Machine-learning estimates, not calculations

ML-estimated r2SCAN+rVV10 gives C2/m Ni3Sn4 (20-1) on top of Cmcm TiSi2 (021) a work of separation of 2.67 J/m².
ML-estimated r2SCAN+rVV10 predicts that Pt3Sn(111) on V-ended V3Si(001) (A15 structure) (remark: this method has passed no lab check, and failed one on pairs that react) has a work of separation of 4.1 J/m².
ML-estimated r2SCAN+rVV10 gives Pm-3m YZn (100) on top of P-42_1m AgYTe2 (100) (remark: this method failed a lab check: work of separation) a work of separation of 1.79 J/m².
ML-estimated r2SCAN+rVV10 predicts that Fm-3m KCl(100) on I-42d ZnSnSb2(100) has a work of separation of 0.16 J/m².
ML-estimated r2SCAN+rVV10 gives a Tl (0001) coating on rutile-structured ZnF2 (110) (remark: this method failed a lab check: a work of adhesion's change between two substrates) a work of separation of 0.52 J/m².
ML-estimated r2SCAN+rVV10 gives P4/mmm CoPt (100) on top of Cmc2_1 Bi2SiO5 (110) (remark: this method failed a lab check: work of separation) a work of separation of 1.53 J/m².
ML-estimated r2SCAN+rVV10 predicts that F-43m TiCoSb (110) on top of P4_2/mnm GeO2 (110) has a work of separation of 1.43 J/m².
ML-estimated r2SCAN+rVV10 gives P43212 Y2Ge2O7(001) on Fm-3m Rb2PtCl6(100) a work of separation of 0.62 J/m².
ML-estimated r2SCAN+rVV10 predicts that Cmcm Fe3Al2Si4 (010) on top of Pbcn Rh2O3 (001) (remark: this method failed a lab check: work of separation) has a work of separation of 4.15 J/m².
ML-estimated r2SCAN+rVV10 predicts that Aea2 Si2CN4(100) on Fm-3m K2SnCl6(100) has a work of separation of 0.41 J/m².
ML-estimated r2SCAN+rVV10 gives Pm-3m K3AuO (100) on top of I4/mmm Na2HgO2 (001) a work of separation of 0.26 J/m².
ML-estimated r2SCAN+rVV10 predicts that La(001) on B-ended NbB2(0001) (aluminium diboride structure) (remark: this method has passed no lab check, and failed one on pairs that react) has a work of separation of 3.96 J/m².
ML-estimated r2SCAN+rVV10 gives Pm-3n Nb3Ge (110) on top of Fd-3m MgCu2 (100) a work of separation of 3.6 J/m².
ML-estimated r2SCAN+rVV10 predicts that P4_2/n Hf3Ge (110) on top of P6_3/mmc Mo2GaC (0001) has a work of separation of 5.25 J/m².
ML-estimated r2SCAN+rVV10 gives Fm-3m Rh2P (110) on top of P6_3/mmc Ti3Al (0001) a work of separation of 4.33 J/m².
ML-estimated r2SCAN+rVV10 gives Ga(010) on N-ended Ta2N(0001) (ε-Fe2N structure) (remark: this method has passed no lab check, and failed one on pairs that react) a work of separation of 1.58 J/m².
ML-estimated r2SCAN+rVV10 gives P63/mmc Zr(10-10) on Pnma Cr3C(010) a work of separation of 4.69 J/m².
ML-estimated r2SCAN+rVV10 gives P6_3/mcm Hf5Si3 (0001) on top of P-6m2 WN (0001) a work of separation of 5.72 J/m².
ML-estimated r2SCAN+rVV10 predicts that Pm-3m NdZn (100) on top of P2_1/c NdS2 (010) (remark: this method failed a lab check: work of separation) has a work of separation of 2.37 J/m².
ML-estimated r2SCAN+rVV10 gives Pm-3m AuZn (110) on top of Imma Zn2SnO4 (100) [spinel (110)] (remark: this method failed a lab check: work of separation) a work of separation of 1.64 J/m².
ML-estimated r2SCAN+rVV10 predicts that I-4 ZnAl2Se4(100) on P63/mmc CuScO2(11-20) has a work of separation of 0.48 J/m².
ML-estimated r2SCAN+rVV10 predicts that a Tl (0001) coating on olivine-structured BeAl2O4 (101) (remark: this method failed a lab check: a work of adhesion's change between two substrates) has a work of separation of 0.64 J/m².
ML-estimated r2SCAN+rVV10 predicts that Ni(111) on B-ended ScB2(11−21) (aluminium diboride structure) (remark: this method has passed no lab check, and failed one on pairs that react) has a work of separation of 4.97 J/m².
ML-estimated r2SCAN+rVV10 gives Im-3m Cr (110) on top of I-4 Zr3Te (110) a work of separation of 3.59 J/m².